ML-DFT-HSE06 gives Ba₂InTeS₅ (No. 36) an estimated band gap of 0.00 eV.

ML-DFT-HSE06 predicts that La5Au2Mg3Sb2 (P-3m1) has an estimated band gap of 0.00 eV.

ML-GW (G0W0@r²SCAN) gives Sr2MgWO6 (I4/m) an estimated band gap of 5.09 eV.

ML-DFT-HSE06 predicts that Rb₂SbGa₃O₈ (No. 14) has an estimated band gap of 4.43 eV.

ML-DFT-HSE06 gives Hf₃Ni₈Ge (No. 160) an estimated band gap of 0.00 eV.

ML-DFT-HSE06 gives BiSnF₅ (No. 8) an estimated band gap of 4.53 eV.

ML-DFT-HSE06 predicts that Fr₂Hf(BO₃)₂ (No. 166) has an estimated band gap of 5.41 eV.

ML-DFT-HSE06 predicts that Sr₄Lu₇Ni₈Rh₃O₃₃ (No. 115) has an estimated band gap of 0.00 eV.

ML-DFT-HSE06 predicts that Cd5Te4S (P3m1) has an estimated band gap of 1.01 eV.

ML-DFT-HSE06 gives BaSb₂P (No. 12) an estimated band gap of 0.00 eV.

ML-DFT-HSE06 gives Li₂Lu₂GeTe₂O₁₁ (No. 2) an estimated band gap of 4.12 eV.

ML-DD-r²SCANH with spin-orbit coupling gives Y(ClO4)3 (P63/m) an estimated band gap of 10.32 eV.

ML-DFT-HSE06 predicts that CdMnSe₂ (No. 31) has an estimated band gap of 2.27 eV.

ML-DFT-HSE06 gives TlYGeSe3 (P21/m) an estimated band gap of 1.32 eV.

ML-G0W0 with spin-orbit coupling predicts that Li₇Ag₃₂IF₄₀ (No. 1) has an estimated band gap of 1.71 eV.

ML-DFT-HSE06 predicts that CaGaF₄ (No. 140) has an estimated band gap of 5.43 eV.

an ML model of an optimally tuned hybrid with spin-orbit coupling gives FrCsSe₃ (No. 36) an estimated band gap of 2.53 eV.

ML-DFT-HSE06 gives C₁₄F₁₈I₂V₂P₂ (No. 4) an estimated band gap of 3.23 eV.

ML-DFT-HSE06 predicts that NaBi(CO₃)₂ (No. 15) has an estimated band gap of 5.48 eV.

ML-G0W0 with spin-orbit coupling gives SrYS₄ (No. 4) an estimated band gap of 1.97 eV.

ML-HSEsol gives HgGeF₆ (No. 148) an estimated band gap of 4.76 eV.

ML-DFT-HSE06 gives Rb3KCu2F9 (P-3m1) an estimated band gap of 0.24 eV.

ML-GW (G0W0@r²SCAN) gives Ba₂Li₄HgPd₂I₁₈ (No. 39) an estimated band gap of 1.50 eV.

ML-DFT-HSE06 predicts that Li₂AlPO₂N₂ (No. 31) has an estimated band gap of 5.70 eV.

ML-DFT-HSE06 gives Ti₂CrIr₅ (No. 55) an estimated band gap of 0.00 eV.

ML-DFT-HSE06 gives Mn₂TiSe₃ (No. 6) an estimated band gap of 0.32 eV.

ML-DD-r²SCANH with spin-orbit coupling predicts that Ba2HfZrN4 (Pmma) has an estimated band gap of 2.20 eV.

ML-DFT-HSE06 gives RbCuNpSe3 (Cmcm) an estimated band gap of 1.71 eV.

ML-DFT-HSE06 predicts that Zn₂SiTe₄ (No. 12) has an estimated band gap of 0.04 eV.

ML-DFT-HSE06 predicts that Sc₃Mn₃Fe₂O₁₂ (No. 33) has an estimated band gap of 2.22 eV.

ML-DFT-HSE06 gives RbKMoF₆ (No. 163) an estimated band gap of 2.35 eV.

ML-DD-r²SCANH with spin-orbit coupling predicts that Sr2Zr7O16 (P63/mmc) has an estimated band gap of 5.79 eV.